Compound	Method	Result
Cmce KO(110) on F-43m CdS(100)	ML-r2SCAN+rVV10 with HSE06 band edges	VBM of KO relative to CdS 0.81 eV
P63/mmc MoSe2(0001) on Pnma LaAsTe(001)	ML-r2SCAN+rVV10 with HSE06 band edges	VBM of MoSe2 relative to LaAsTe -0.91 eV
I4/mcm CsN3(100) on Fm-3m LiF(100)	ML-r2SCAN+rVV10 with HSE06 band edges	VBM of CsN3 relative to LiF 3.17 eV
Pnnm InS(010) on Aea2 Si2CN4(100)	ML-r2SCAN+rVV10 with HSE06 band edges	VBM of InS relative to Si2CN4 1.10 eV